Estimates, from a fitted model

Each compound, then its ML-estimated Debye temperature θ_D [kelvins]
InNbS2 = 240
Al2Ga4P4Re3Sb6 = 320
Fe1.2Rh0.8 = 360
AuSbSr2 (#63) = 190
HfIr2C2 = 290
PtRuSiV = 300
Ba2BiO6Os = 300
HoB4MoCl4 = 280
Pd2PtTi = 360
CrSnTe3 = 180
MoSb = 340
DyIn2Pt = 230
BGe2Ru6 = 370
In0.1Ag0.9 = 200
IrO5Sr2 = 360
CaMgSi3 = 440
AsFSm = 290
ErSc3Si5 = 490
LaNiSi3 = 440
As12Fe4Tb = 410
GePtTa = 250
AuCoIn6 = 190
MgP3 = 410
AgAs2Tm = 250
Ag4Ge4Ho3La = 300
IrLuNi4 = 340
phosphorus pentachloride (PCl5) = 160
Fe2Sr = 250
Al6Ba10Ge11Sr3 = 220
Sr2Al3P2O2 = 410
C4FeGd2 = 390
Ta0.86V0.14 = 250